compound, space group, functional, remark, result
ThMnAu2InSn, I-4, ML-r²SCAN, -, bulk modulus 92 GPa
TmMg(110) (Pm-3m) on Li2CeP2(0001) (P-3m1), -, ML-r2SCAN+rVV10, this method failed a lab check, work of separation 1.4 J/m²
LaPt2/Cd2SeTe(001) interface, -, ML-r2SCAN with HSE06 band edges, this method failed a lab check, electron barrier -0.3 eV
NaTa0.25Sb0.75O3/AgTaO3 on SrTiO3(001), -, an ML model of a dielectric-dependent hybrid + spin-orbit coupling, this method failed a lab check, electron barrier from the first layer into the second 0.2 eV